Estimated by a model fitted to DFT

ML-predicted r2SCAN predicts that C_{i} migration in ZrSiO4 (zirconium silicate) (I4_1/amd) (zircon-type, doubly negative) has a migration barrier of 1.48 eV.
ML-HSE06 predicts that the N-Co pair (N_{Si}–Co_{i}) in diamond cubic silicon (Fd-3m) has a binding energy (positive if they attract) (Fermi level at mid-gap) of 1.22 eV.
ML-HSE06 predicts that the As-vacancy pair (As_{O}–V_{Ga}) in monoclinic gallium oxide (remark: shallow levels aren't counted) has a transition level below conduction band (-2/-3) of 0.27 eV.
ML-HSE06 predicts that the Se-vacancy pair (Se_{As}–V_{As}) in zincblende gallium arsenide has a binding energy (positive if they attract) (Se_As(+1) + v_As(-1) → Se_As–v_As(0)) of 0.55 eV.
ML-estimated HSE06 predicts that the Li-Si pair (Li_{Ge}–Si_{Ge}) in hexagonal germanium dioxide has a binding energy (positive if they attract) (Li_Ge(-1) + Si_Ge(0) → Li_Ge–Si_Ge(-1)) of 0.45 eV.
surrogate HSE06 predicts that the Al-Cu pair (Al_{i}–Cu_{i}) in alpha-alumina (R-3c) has a binding energy (positive if they attract) (Al_i(+1) + Cu_i(+1) → Al_i–Cu_i(+2)) of 1.14 eV.
surrogate HSE06 gives As on Si's site next to Se on C's site in 4H-SiC (P63mc) (remark: shallow levels aren't counted) a transition level above valence band (+3/+2) of 1.38 eV.
ML-predicted HSE06 gives the Li-Li pair (Li_{Zr}–Li_{i}) in monoclinic zirconia (remark: shallow levels aren't counted) a transition level above valence band (0/-2) of 1.46 eV.
ML-estimated HSE06 gives Sn on Hf's site next to interstitial Ni in monoclinic HfO2 (P21/c) a binding energy (positive if they attract) (Sn_Hf(-2) + Ni_i(0) → Sn_Hf–Ni_i(-2)) of 0.6 eV.
ML-predicted r2SCAN predicts that S migration by the interstitial mechanism in GaSb (F-43m) (zinc-blende, charge 0) has a migration barrier of 0.86 eV.
ML-HSE06 gives the La-Si pair (La_{Zr}–Si_{O}) in ordered Hf0.5Zr0.5O2 (Pc) (ordered alloy phase) a binding energy (positive if they attract) (La_Zr(-1) + Si_O(+4) → La_Zr–Si_O(+3)) of 1.15 eV.
ML-HSE06 predicts that Cl on O's site next to Sc on In's site in bixbyite In2O3 (Ia-3) has a binding energy (positive if they attract) (Fermi level at the conduction band's bottom) of 0.1 eV.